{"formula": "MgAlGaF6", "sg": "P312", "xc": "ML-r²SCAN", "average electron effective mass [m0]": 0.96}